ML estimates for known or invented materials (not calculations)

With ML-r2SCAN, we obtain for YSc2S3 in Immm a bulk elastic modulus of 103 GPa. Calculations on InP/Hg0.625Cd0.375S0.75Se0.25 on GaAs0.5625Sb0.4375(001) with ML-HSE06 + spin-orbit coupling (remark: this method failed a lab check) yield a ΔEv (InP relative to Hg0.625Cd0.375S0.75Se0.25) of 0.17 eV. With ML-HSE06, we obtain for a tungsten atom occupying a niobium lattice site in LuNbO4 in C2/c (remark: further charges may be stable) a transition level ε(+1/0) measured from the VBM of 3.85 eV. With ML-r2SCAN, we obtain for La3SnSi in Cmmm a plasma energy of 1.87 eV. With ML-r2SCAN, we obtain for SrCu4Ag in Cmmm a shear modulus μ of 34.2 GPa. With an ML model of the study of adsorption in HSE06+D4 (starting from r2SCAN's structures), we obtain for the (211) surface plane of Mn2FeTe4 in P-1 a HSE06-D4 adsorption energy of CO of -0.79 eV. With ML-r2SCAN with HSE06's shift, we obtain for melt-quenched amorphous yttrium magnesium oxynitride (Mg/(Y+Mg) = 0.07, N/(N+O) = 0.14) (remark: a learned potential made the glass; this method failed a lab check) a predicted Tauc optical gap of 3.56 eV. Calculations on CaTiAl7Zn5W4 in P-43m with ML-r2SCAN yield a predicted bandgap energy of 0.00 eV.